compound  space group  system  method  remark  result
Al2SiO4F2  Pnma  -  ML-r²SCAN  -  average phonon frequency 501 cm-1
Cs₂MnNbSe₂S₄  No. 19  -  ML-r2SCAN+rVV10  -  estimated smallest direct gap 0.92 eV
SrCaLa₄S₈  No. 59  -  ML-r2SCAN+rVV10 shifted to the HSE06 gap  -  refractive index n_c at 589 nm 2.51
Y₅Ru₂P₂  No. 123  -  ML-r2SCAN+rVV10  -  reflectance at 633 nm 48.8 %
CoNb₂Si₂  No. 63  -  ML-r²SCAN  -  plasmonic quality factor −ε_1/ε_2 at 633 nm 0.00
Cd₂TeSe  No. 122  cobalt dopant on a cadmium site (Co_Cd)  ML-DD-RSH-CAM  further charges may be stable  trap depth E_c − E_t (0/-) 0.01 eV
La₂Mn₂Zn₁₅  No. 166  -  ML-r²SCAN  -  plasmonic quality factor −ε_1/ε_2 at 633 nm 0.23
Ir₆ZnSn  No. 187  -  ML-r²SCAN  -  cohesive energy per atom 5.87 eV/atom